| Compound | Symmetry | System | Functional | Remark | Result |
|---|---|---|---|---|---|
| tetragonal CaPaO2N (101) | I4/mcm, #140 | from the bulk band edges | ML-HSE06 | - | VBM depth below vacuum 4.91 eV |
| monoclinic Sc4Pd2Pt3 | C2/m, #12 | - | ML-r2SCAN | - | formation energy from the elements -1.09 eV/atom |
| cubic ErGaPd4 | F-43m, #216 | - | ML-r2SCAN | - | modulus of rigidity 37.2 GPa |
| amorphous As11Se59Te30 | - | - | ML-r2SCAN | a learned potential made the glass | static relative permittivity 18.4 |
| Mo3V on an a-SiO2 substrate | - | - | ML-r2SCAN | a learned potential made the glass | unrelaxed W_sep 1.89 J/m^2 |
| monoclinic La12Bi3PaO28 | C2/m, #12 | - | ML-r²SCANh | - | predicted band gap 2.98 eV |
| a-Nb6C54H40 (2.536 g/cc) | - | - | ML-r²SCAN+rVV10 | a learned potential made the glass | tensile modulus 358 GPa |
| trigonal LaY2NbB2Ru4 | P31m, #157 | neutral boron vacancy defect, B-rich | ML-r2SCAN | - | formation enthalpy 2.26 eV |
| amorphous Hf39Al31Zr23Si7 oxide | - | - | ML-r²SCAN with HSE06's shift | a learned potential made the glass; this method failed a lab check | predicted optical gap E_opt from Tauc extrapolation 5.47 eV |
| SrMgZn2Ge2 | P-3m1 | - | ML-r2SCAN | - | plasma energy ħω_p 2.38 eV |
| Cu2BeGeS4 | I-42m | Cu on Be's site, in the growth that favours it most | ML-r²SCAN with HSE06 band edges | further charges may be stable | energy of defect formation with the Fermi level at the gap centre -0.16 eV |
| interface of LaY0.5Al0.5O3 with SrSnO3, strained to KTaO3 (001) | - | - | an ML model of a dielectric-dependent hybrid + SOC | this method failed a lab check | electron barrier from LaAl0.5Y0.5O3 into SrSnO3 -2.94 eV |
| orthorhombic Hg2Zn3S5 | Imm2, #44 | - | ML-r2SCAN | - | high-frequency dielectric constant ε∞ 6.66 |
| amorphous Si49Al48Mn3 oxynitride with 8% N | - | - | ML-r²SCAN with HSE06's shift | a learned potential made the glass; this method failed a lab check | predicted optical gap E_opt from Tauc extrapolation 5.68 eV |
| monoclinic K2OsBr2Cl4 | C2/m, #12 | - | ML-r²SCAN+rVV10 | - | mh 2.99 m₀ |
| amorphous Al82Sr12Nb6 oxide | - | - | ML-r²SCAN+rVV10 | a learned potential made the glass | density 3.46 g/cm3 |
| a-(HfO2)0.58(ZrO2)0.28(SiO2)0.1(TiO2)0.04 | - | - | ML-r²SCAN+rVV10 | a learned potential made the glass | density 7.45 g/cm3 |
| LaWAlO6 | P21 | - | ML-r²SCAN+U | - | predicted band gap 3.49 eV |
| monoclinic AlGaBSb3 | Cc, #9 | - | ML-r2SCAN | - | mh 0.280 m₀ |
| Sr2SnPb5 | Pbam | - | ML-r²SCAN+rVV10 | - | bulk modulus B 42.9 GPa |
| amorphous Fe62Mo20W18 alloy | - | - | ML-r2SCAN | a learned potential made the glass | density 10.85 g/cm3 |
| polar orthorhombic hafnia-type ZrO2(210)–Al(111) interface | - | - | ML-r²SCAN+rVV10 with HSE06 band edges | - | n-type SBH 1.32 eV |
| a-(Lu2O3)0.59(La2O3)0.41 | - | - | ML-r2SCAN | a learned potential made the glass | static relative permittivity 19.5 |
| HfOS | P213 | interstitial H, in the growth that favours it most | ML-r²SCAN with HSE06 band edges | further charges may be stable | energy of defect formation with the Fermi level at the gap centre 1.69 eV |